ML-r2SCAN+rVV10 predicts that B-terminated NbB2 (0001) (aluminium diboride structure) with a Ta (110) overlayer (remark: this method failed a lab check) has an ideal work of separation of 6.1 J/m2.
ML-r2SCAN+rVV10 gives Al-terminated V2AlC (0001) (211 MAX structure) with a Mo (110) overlayer (remark: this method failed a lab check) an ideal work of separation of 4.5 J/m2.
ML-r2SCAN+rVV10 predicts that CoSi (110) (FeSi structure) with an Au (001) overlayer (remark: this method failed a lab check) has an ideal work of separation of 2.5 J/m2.
ML-r2SCAN+rVV10 gives Cu3Au(111) on Al-ended Ta2AlC(0001) (211 MAX structure) (remark: this method failed a lab check) an ideal work of separation of 3.4 J/m2.